# Predictions of a model fitted to DFT for materials that may not exist

According to ML-DFT-r2SCAN, CrTa$_3$S$_6$ in P6$_3$22 has a bandwidth of hyperbolic dispersion of 0.00 eV. According to ML-DFT-r2SCAN, Cu$_3$In in P4/mmm has a bandwidth of hyperbolic dispersion of 0.00 eV. At the ML-DFT-r2SCAN level, NbCu$_2$Ni$_3$Pd$_2$ in Fmm2 shows a bandwidth of hyperbolic dispersion of 0.00 eV. At the ML-DFT-r2SCAN level, Hf$_4$AsS$_5$ in C2/m shows a bandwidth of hyperbolic dispersion of 0.39 eV. According to ML-r2SCAN+rVV10, BeScAs in P4/nmm has a bandwidth of hyperbolic dispersion of 0.00 eV. According to ML-DFT-r2SCAN, Cu2Au8Ga in C2/m has a bandwidth of hyperbolic dispersion of 0.00 eV. At the ML-DFT-r2SCAN level, TbNiS in Pnma shows a bandwidth of hyperbolic dispersion of 0.00 eV. At the ML-DFT-r2SCAN level, Pd$_3$Ni$_2$Zn$_6$ in R-3m shows a bandwidth of hyperbolic dispersion of 0.00 eV. According to ML-DFT-r2SCAN, ZnGa$_{26}$N$_{27}$ in P-31m has a bandwidth of hyperbolic dispersion of 0.03 eV. At the ML-DFT-r2SCAN level, Hf$_2$ZrNi$_9$ in P6$_3$/mmc shows a bandwidth of hyperbolic dispersion of 0.00 eV. According to ML-DFT-r2SCAN, Sr3Ir7Pd2 in R-3m has a bandwidth of hyperbolic dispersion of 0.00 eV. According to ML-DFT-r2SCAN, La$_3$YMg$_3$Pd$_7$ in P6$_3$/mmc has a bandwidth of hyperbolic dispersion of 0.00 eV. At the ML-DFT-r2SCAN level, Cu$_3$Ag in P2$_1$/m shows a bandwidth of hyperbolic dispersion of 0.00 eV. According to ML-r2SCAN+rVV10, YAu$_4$P$_2$F in Pmmn has a bandwidth of hyperbolic dispersion of 0.00 eV. According to ML-DFT-r2SCAN, Ba$_2$PdPtN$_2$ in Pmmm has a bandwidth of hyperbolic dispersion of 1.13 eV. At the ML-r2SCAN+rVV10 level, La3BiNSe in P21/m shows a bandwidth of hyperbolic dispersion of 0.00 eV.